Properties predicted by machine learning for possibly hypothetical materials (not simulated directly).

With ML-DFT-r2SCAN, we obtain for K4MgBr6 (No. 167) (temperature: 300) an average lattice thermal conductivity κ_L at room temperature without isotope scattering (Boltzmann transport equation, r2SCAN) of 0.47 W/m·K.

Calculations on Pt3Sn(111) on a Li2SiO3(100) (lithium metasilicate type) substrate with ML-r2SCAN+rVV10 with HSE06 band edges yield an electron injection barrier of 3.95 eV.

With ML-r2SCAN+rVV10, we obtain for a (11-1)-oriented C12H12TiBr2N6 surface (No. 2) (from the bulk band edges) a valence band maximum below the vacuum level of 5.79 eV.

Calculations on the KNbxSb1−xO3 (x = 0.75)–PbZrxSn1−xO3 (x = 0.25) heterointerface, pseudomorphic on SrTiO3(001) with an ML model of a dielectric-dependent hybrid + spin-orbit coupling (remark: this method failed a lab check) yield a valence band step from PbZr0.25Sn0.75O3 to KNb0.75Sb0.25O3 of -0.96 eV.

Calculations on a (101)-oriented LaPdSb surface (No. 62) with ML-RPBE yield an E_ads of CH3 (RPBE) of 0.76 eV.

With ML-DFT-r2SCAN, we obtain for a (0001)-oriented Rh5As surface (No. 189) a r²SCAN ΔE_ads(H) of -0.74 eV.

With ML-DFT-r2SCAN, we obtain for the (100) surface of AgSe2 (P21/c) (from the bulk band edges) a valence band maximum below the vacuum level of 4.95 eV.

With ML-r2SCAN+rVV10, we obtain for ZrTeSe4 (No. 10) an incompressibility of 31.0 GPa.